compound; symmetry; theory; static dielectric constant κ
tetragonal LiHfMo₃O₁₀; I4/mmm; ML-r2SCAN+U and HSE06; 33.8
rhombohedral Y₃VO₆; R3̄; ML-r2SCAN+U and HSE06; 13.0
monoclinic Cd₃In₄Se₉; C2; ML-r2SCAN and r2SCAN+rVV10; 10.4
Sr3BiB2SO12; C2; ML-DFT-r2SCAN; 12.9
monoclinic HfTiAg₂AsPO₁₀; P2₁/c; ML-DFT-r2SCAN; 16.3
orthorhombic Na₃Eu(CO₃)₃; Ama2; ML-r2SCAN and HSE06; 7.2
orthorhombic K₄SnSe₄; Pnma; ML-DFT-HSE06; 7.6
tetragonal CaGe₂VO₇; I4₁/a; ML-r2SCAN+U, with HSE06's ε∞; 14.6
triclinic cobalt pyroarsenate; P1̄; ML-r2SCAN+U, with HSE06's ε∞; 9.7
orthorhombic LaTlO₄; Pnnm; ML-r2SCAN and HSE06; 15.7
monoclinic Hf₃TiO₈; C2/c; ML-DFT-r2SCAN; 28.1
Cr(SnO4)F; C2/c; ML-DFT-r2SCAN; 10.7